# Neural-network predictions for materials that may not exist

1. cooperite (platinum(II) sulfide), (Pt_S + S_Pt) defect complex, charge: 0: ML-r²SCAN total energy change on exchanging the positions of two nearby atoms 4.13 eV
2. Hf6Ga2As (hafnium gallium arsenide) [No. 189], (Hf_Ga + Ga_Hf) defect complex, charge: 0: ML-r²SCAN total energy change on exchanging the positions of two nearby atoms 3.04 eV
3. B3 Er1 Li6 O9 [No. 14], (Li_O + O_Li) defect complex, charge: 0: ML-r²SCAN total energy change on exchanging the positions of two nearby atoms 4.15 eV
4. intermetallic Ga7Fe8Mo [No. 174], (Fe_Ga + Ga_Fe) defect complex, charge: 0: ML-r²SCAN total energy change on exchanging the positions of two nearby atoms 0.56 eV
5. Nb12Co2Cu6Ni9Au3 [P4mm], Nb and Co on each other's sites, charge: 0: ML-r²SCAN total energy change on exchanging the positions of two nearby atoms 0.66 eV
6. Cu1 Ga1 S1 Te1 [No. 9], (Cu_Ga + Ga_Cu) defect complex, charge: 0: ML-r2SCAN+rVV10 total energy change on exchanging the positions of two nearby atoms 1.03 eV
7. Hf2Hg3N (hafnium mercury nitride) [No. 164], (Hg_N + N_Hg) defect complex, charge: 0: ML-r²SCAN total energy change on exchanging the positions of two nearby atoms 4.00 eV
8. Cu3 F2 N2 Ni1 O8 [No. 2], (F_O + O_F) defect complex, charge: 0: ML-r²SCAN total energy change on exchanging the positions of two nearby atoms 1.95 eV
9. LaAg2In [Pmma], In and Ag on each other's sites, charge: 0: ML-r²SCAN total energy change on exchanging the positions of two nearby atoms 0.29 eV
10. Sr2CaWO6 [Fm-3m], Sr and Ca on each other's sites, charge: 0: ML-r²SCAN total energy change on exchanging the positions of two nearby atoms 1.38 eV
11. calciotantite (CaTa4O11), (Ca_Ta + Ta_Ca) defect complex, charge: 0: ML-r²SCAN total energy change on exchanging the positions of two nearby atoms 3.66 eV
12. WPt3 [Pm-3m], W and Pt on each other's sites, charge: 0: ML-r²SCAN total energy change on exchanging the positions of two nearby atoms 1.02 eV
13. Cu5Sr2S7 [C2], Cu and Sr on each other's sites, charge: 0: ML-r²SCAN total energy change on exchanging the positions of two nearby atoms 1.85 eV
14. intermetallic Mn7Co [No. 229], (Co_Mn + Mn_Co) defect complex, charge: 0: ML-r²SCAN total energy change on exchanging the positions of two nearby atoms -0.26 eV
15. intermetallic MoPd [No. 123], (Mo_Pd + Pd_Mo) defect complex, charge: 0: ML-r²SCAN total energy change on exchanging the positions of two nearby atoms 0.98 eV
16. intermetallic NbCrRu [No. 38], (Cr_Ru + Ru_Cr) defect complex, charge: 0: ML-r²SCAN total energy change on exchanging the positions of two nearby atoms -0.12 eV
17. intermetallic LaAgZn2 [No. 62], (Zn_Ag + Ag_Zn) defect complex, charge: 0: ML-r²SCAN total energy change on exchanging the positions of two nearby atoms 0.12 eV
18. intermetallic Cr3Ru [No. 223], (Cr_Ru + Ru_Cr) defect complex, charge: 0: ML-r²SCAN total energy change on exchanging the positions of two nearby atoms 0.37 eV
19. iron monoaluminide [No. 74], (Al_Fe + Fe_Al) defect complex, charge: 0: ML-r²SCAN total energy change on exchanging the positions of two nearby atoms 0.84 eV
20. magnesium silicon arsenide [No. 122], (Si_Mg + Mg_Si) defect complex, charge: 0: ML-r²SCAN total energy change on exchanging the positions of two nearby atoms 1.75 eV
21. Ti2GaBi2Rh [P-6m2], Ga and Ti on each other's sites, charge: 0: ML-r²SCAN total energy change on exchanging the positions of two nearby atoms 1.13 eV
22. MgIrNbO6 [P42nm], Nb and Ir on each other's sites, charge: 0: ML-r²SCAN total energy change on exchanging the positions of two nearby atoms 0.20 eV
23. AcTaO4 (actinium tantalum oxide) [No. 15], (Ac_Ta + Ta_Ac) defect complex, charge: 0: ML-r²SCAN total energy change on exchanging the positions of two nearby atoms 3.86 eV
24. intermetallic VPdAu [No. 12], interchange of one V atom and one Au atom, charge: 0: ML-r²SCAN total energy change on exchanging the positions of two nearby atoms 0.92 eV